Estimated by a model fitted to DFT

Q: What does ML-r²SCAN+rVV10 give for Fm-3m HoS(100) on I41/a CaZnF4(101) (remark: this method failed a lab check: work of separation)?
A: The ideal work of separation is 1.44 J/m2.

Task: estimate the ML-r²SCAN+rVV10 result for the cubic HfN(100)/cubic BaNbO₃(100) interface.
Answer: ideal work of separation 1.81 J/m2

Task: estimate the ML-r²SCAN+rVV10 result for the hexagonal FeSn(202̄1)/rhombohedral Ga₂O₃(011̄2) interface (remark: this method failed a lab check: work of separation).
Answer: ideal work of separation 1.26 J/m2

Task: estimate the ML-r²SCAN+rVV10 result for the Fe2P-type Pd₂Si(101̄0)/α-W(110) interface.
Answer: ideal work of separation 4.49 J/m2

Q: What does ML-r²SCAN+rVV10 give for Fm-3m Au(111) on P63/mcm Y5Si3(0001)?
A: The ideal work of separation is 3.19 J/m2.

Q: What does ML-r²SCAN+rVV10 give for Im-3m W(100) on Fm-3m ThN(111)?
A: The ideal work of separation is 4.08 J/m2.

Q: What does ML-r²SCAN+rVV10 give for Fm-3m CoSi2(111) on F-43m AlP(111)B (remark: this method failed a lab check: work of separation)?
A: The ideal work of separation is 1.75 J/m2.

Task: estimate the ML-r²SCAN+rVV10 result for Pnma HfSi(001) on R-3m SrCN2(11-20) (remark: this method failed a lab check: work of separation).
Answer: ideal work of separation 1.05 J/m2

Task: estimate the ML-r²SCAN+rVV10 result for Pa-3 PdAs2(111) on Pm-3m TmAu(111).
Answer: ideal work of separation 3.05 J/m2

Task: estimate the ML-r²SCAN+rVV10 result for I4/mmm TaNi2(112) on P42/mnm MgF2(110) (remark: this method failed a lab check: work of separation).
Answer: ideal work of separation 0.87 J/m2

Task: estimate the ML-r²SCAN+rVV10 result for the hexagonal CuS(0001)/tetragonal Sr₃Ti₂O₇(001) interface (remark: this method failed a lab check: work of separation).
Answer: ideal work of separation 0.8 J/m2

Q: What does ML-r²SCAN+rVV10 give for Fm-3m LaSe(100) on P4/mmm BaNb4O6(001)?
A: The ideal work of separation is 2.23 J/m2.